Surrogate-model predictions

{"formula": "θ-Al2O3", "sg": "C2/m", "case": "Hf on Al's site next to interstitial C", "xc": "surrogate HSE06 hybrid DFT", "association energy for neutral defects (energy released on pairing) [eV]": 2.42}
{"formula": "4H-SiC", "sg": "P63mc", "case": "Zn on C's site next to interstitial N", "xc": "ML-HSE06 hybrid DFT", "remark": "shallow levels aren't counted", "transition level ε(-/2-) measured from the VBM [eV]": 2.86}
{"formula": "hafnium(IV) oxide", "sg": "Pca21", "case": "Mn-Y pair (Mn_{i}–Y_{Hf})", "xc": "surrogate HSE06 hybrid DFT", "association energy for Y_{Hf}^- + Mn_{i}^2- -> (Y_{Hf}–Mn_{i})^3- (energy released on pairing) [eV]": -0.03}
{"formula": "β-Ga2O3", "sg": "C2/m", "case": "F on O's site next to Sc on Ga's site", "xc": "ML-predicted HSE06 hybrid DFT", "association energy for F_{O}^+ + Sc_{Ga}^0 -> (F_{O}–Sc_{Ga})^+ (energy released on pairing) [eV]": 0.08}
{"formula": "quartz (silicon(IV) oxide)", "sg": "P3221", "case": "K-Hf pair (KSi–HfSi)", "xc": "ML-HSE06 hybrid DFT", "remark": "shallow levels aren't counted", "transition level ε(2-/3-) measured from the VBM [eV]": 4.1}
{"formula": "h-boron nitride", "case": "Ga-B pair (GaB–BN)", "xc": "ML-estimated HSE06 hybrid DFT", "association energy for B_{N}^- + Ga_{B}^0 -> (B_{N}–Ga_{B})^- (energy released on pairing) [eV]": 0.8}
{"formula": "bixbyite In2O3", "sg": "Ia-3", "case": "interstitial F next to interstitial Li", "xc": "ML-HSE06 hybrid DFT", "association energy for F_{i}^0 + Li_{i}^+ -> (F_{i}–Li_{i})^+ (energy released on pairing) [eV]": 0.26}
{"formula": "gallium mononitride", "case": "O-Y pair (O_{i}–Y_{Ga})", "xc": "ML-predicted HSE06 hybrid DFT", "association energy for Y_{Ga}^0 + O_{i}^2- -> (Y_{Ga}–O_{i})^2- (energy released on pairing) [eV]": 0.87}
{"formula": "fluorite calcium difluoride", "case": "vacancy-Zn pair (VF–ZnCa)", "xc": "ML-predicted HSE06 hybrid DFT", "association energy for Zn_{Ca}^2- + V_{F}^- -> (Zn_{Ca}–V_{F})^3- (energy released on pairing) [eV]": 0.02}
{"formula": "monoclinic ZrO2", "sg": "P21/c", "case": "La on Zr's site next to interstitial Li", "xc": "surrogate HSE06 hybrid DFT", "association energy for Fermi level at the host's own trapped hole's level (energy released on pairing) [eV]": 0.02}
{"formula": "cassiterite (tin(IV) oxide)", "case": "Sr-Al pair (SrSn–AlSn)", "xc": "ML-estimated HSE06 hybrid DFT", "remark": "shallow levels aren't counted", "transition level ε(0/-) measured down from the CBM [eV]": 1.81}
{"formula": "diamond-cubic carbon", "sg": "Fd-3m", "case": "diffusion of interstitial I, charge state -1", "xc": "estimated r2SCAN meta-GGA", "migration barrier [eV]": 6.28}
{"formula": "hafnium zirconate", "sg": "Pc", "case": "K-Ag pair (KZr–AgZr), an ordered alloy", "xc": "ML-estimated HSE06 hybrid DFT", "remark": "shallow levels aren't counted", "transition level ε(4-/5-) measured from the VBM [eV]": 2.45}
{"formula": "ZrSiO4", "sg": "I41/amd", "case": "Hf on Zr's site next to interstitial N", "xc": "ML-estimated HSE06 hybrid DFT", "remark": "shallow levels aren't counted", "transition level ε(2+/+) measured from the VBM [eV]": 1.8}
{"formula": "tungstenite (tungsten(IV) sulfide)", "sg": "P63/mmc", "case": "Na-F pair (Na_{i}–F_{S})", "xc": "estimated HSE06 hybrid DFT", "association energy for EF at the VBM (energy released on pairing) [eV]": -0.41}
{"formula": "wurtzite BeO", "sg": "P63mc", "case": "Li on Be's site next to Te on O's site", "xc": "ML-predicted HSE06 hybrid DFT", "association energy for Li_{Be}^- + Te_{O}^2+ -> (Li_{Be}–Te_{O})^+ (energy released on pairing) [eV]": 2.62}
{"formula": "red copper oxide", "sg": "Pn-3m", "case": "Mn-vacancy pair (Mn_{i}–V_{Cu})", "xc": "ML-HSE06 hybrid DFT", "association energy for V_{Cu}^- + Mn_{i}^+ -> (V_{Cu}–Mn_{i})^0 (energy released on pairing) [eV]": 2.22}
{"formula": "bulk 2H-moly disulfide", "sg": "P63/mmc", "case": "diffusion of interstitial P, charge state +5", "xc": "ML-predicted r2SCAN meta-GGA", "migration barrier [eV]": 1.77}
{"formula": "tetragonal germanium(IV) oxide", "case": "Co-Sc pair (Co_{i}–Sc_{Ge})", "xc": "estimated HSE06 hybrid DFT", "association energy for Sc_{Ge}^- + Co_{i}^2+ -> (Sc_{Ge}–Co_{i})^+ (energy released on pairing) [eV]": 1.21}
{"formula": "GaSb", "sg": "F-43m", "case": "Hf migration by the interstitial mechanism, zinc-blende, charge +2", "xc": "ML-estimated HSE06 hybrid DFT", "migration barrier [eV]": 1.6}
{"formula": "antiferrodistortive strontium titanium trioxide", "case": "As-Al pair (AsO–AlSr)", "xc": "estimated HSE06 hybrid DFT", "association energy for EF at the CBM (energy released on pairing) [eV]": 0.75}
{"formula": "fluorite-type cobalt disilicide", "sg": "Fm-3m", "case": "diffusion of the Sr_{Si}-V_{Si} complex", "xc": "estimated r2SCAN meta-GGA", "migration barrier [eV]": 2.39}
{"formula": "cubic yttrium sesquioxide", "sg": "Ia-3", "case": "In-Al pair (InY–AlY)", "xc": "ML-HSE06 hybrid DFT", "remark": "shallow levels aren't counted", "transition level ε(+/0) measured from the VBM [eV]": 0.94}
{"formula": "rutile (titanium(IV) oxide)", "case": "Y-C pair (YTi–CTi)", "xc": "ML-HSE06 hybrid DFT", "remark": "shallow levels aren't counted", "transition level ε(0/-) measured from the VBM [eV]": 0.66}